According to ML-r²SCAN, Ba3Rh2H12 in P-3m1 (at 300 K) has a κ_lat without phonon-isotope scattering of 3.24 W/mK. At the ML-r²SCAN level, the Au–Ta antisite pair in Sc3Au7Ta4 in C2/m (charge: 0) shows an energy required to interchange two atoms on nearby lattice sites of 0.89 eV. At the ML-r²SCAN level, Sr2Sn3Ge in Imm2 shows a free-carrier plasma frequency of 4.14 eV. At the ML-r2SCAN+U level, Li5Mn9AlO20 in P-1 shows a shear elastic modulus of 64 GPa. At the ML-HSE06 level, FrScO2 in P4/nmm shows an estimated E_g of 4.61 eV. At the ML-r2SCAN+rVV10 with HSE06 band edges level, a hexagonal LiPd (10-10)/cubic SrZrO3 (110) stack (remark: this method failed a lab check) shows an n-type barrier height of 1.35 eV. At the ML-r2SCAN+U level, the (21-3) facet of MgNiW2O8 in P1 (from the bulk band edges) shows an ionization potential (IP) of 8.07 eV. At the ML model of a dielectric-dependent hybrid+SOC level, Y0.5Bi0.5Sc0.75Lu0.25O3/CaSnO3 on SrSn0.5Ti0.5O3(001) (remark: this method failed a lab check) shows a hole barrier from Y0.5Bi0.5Sc0.75Lu0.25O3 into CaSnO3 of 1.82 eV. At the ML-r²SCAN level, PdRh2P2 in P-3m1 shows an estimated E_g of 0.00 eV. According to ML-HSE06+SOC, the In0.75Al0.25As/In0.875Ga0.125As interface (substrate: In0.1875Al0.8125Sb(001)) (remark: this method failed a lab check) has a hole barrier from In0.75Al0.25As into In0.875Ga0.125As of -0.09 eV. At the ML-r²SCAN level, the (110) facet of orthorhombic PbBi2Ta2O9 shows a specific surface energy of 0.88 J/m^2. According to ML-r²SCAN, Zn4HfN4 in P2/c has a hole mass of 1.07 mₑ. At the ML-r2SCAN+rVV10 level, 19.8Ga2O3·39.5SnO2·20.4SiO2·20.4ZnO glass (remark: a learned potential made the glass) shows an E-modulus of 107 GPa. According to ML-r2SCAN+rVV10, the PdTe2/monolayer MoS2 contact has an unrelaxed interfacial cleavage energy of 0.28 J/m^2. At the ML-r2SCAN0 level, Mg(ClO3)2·H2O in P21/c (remark: without LO-TO splitting) shows an ω_max(Γ) of 3677 cm⁻¹. At the ML-r²SCAN level, K2CuF4 in Cmce shows an electron effective mass of 6.6 mₑ. According to ML-r²SCAN, Ba5ZnGa8PdPt12 in F-43m has a bulk modulus B_0 of 99 GPa. According to ML-r2SCAN+U+rVV10, with HSE06's ε∞, ScTaTeO6 in P21212 has a static relative permittivity of 25.8. According to ML-r2SCAN with HSE06 band edges, a gallium atom occupying a phosphorus lattice site (Ga_P) in SrP3 in C2/m (in the growth that favours it most) (remark: further charges may be stable) has a defect formation energy E^f for a mid-gap Fermi level of 1.07 eV. According to ML-r2SCAN+rVV10, amorphous In87Mg13 oxynitride with 77% N (remark: a learned potential made the glass) has a ρ of 6.57 g/cc. At the ML-HSE06 level, K2SeS in Cmcm shows an estimated E_g of 1.99 eV. According to ML-r²SCAN, the (2-1-12) facet of Ti2N in P-31m has a specific surface energy of 2.57 J/m^2. According to ML-r2SCAN+rVV10, CdAl in P63/mmc has a heat of formation of 0.12 eV per atom. According to an ML model of a dielectric-dependent hybrid+SOC, LaAl0.25In0.75O3/KTa0.5Nb0.5O3 on AgNbO3(001) (remark: this method failed a lab check) has an electron barrier from LaAl0.25In0.75O3 into KTa0.5Nb0.5O3 of -2.39 eV. At the ML-r2SCAN with HSE06 band edges level, the Zr5Te4/4H-SiC (000-1) metal-semiconductor junction (remark: this method failed a lab check) shows an n-type barrier height of 1.36 eV. At the ML-HSE06 with spin-orbit coupling where it matters, averaged at 300 K level, Ba3GeSe4 in Pmn21 shows an avg. m_h* at the HSE06 level of 1.39 mₑ. According to ML-r2SCAN on a learned potential's paths, iridium vacancy hopping in FeIr5 in Amm2 (path: the easiest) has a migration energy ΔE_m of 2.15 eV. According to ML-r²SCAN, Ge4SiO4TeS5 in P-4 has an estimated E_g of 2.71 eV. According to ML-r2SCAN+rVV10, Pb2TiO5 in Ima2 has an electron effective mass of 0.89 mₑ. At the ML-r²SCAN level, a crystalline Sc3AlN4 gate electrode on Al2O3, with 4.5 interfacial O atoms per nm² (remark: a learned potential made the glass; this method failed a lab check) shows an effective workfunction Φ_eff of 4.40 eV. At the ML-PBE0 level, Sr4CaSnSi8B4O28 in Fmm2 shows an estimated E_g of 6.10 eV. According to ML-r2SCAN with HSE06's shift, amorphous Ta51Si35In14 oxide (remark: a learned potential made the glass; this method failed a lab check) has an estimated Tauc gap of 4.91 eV.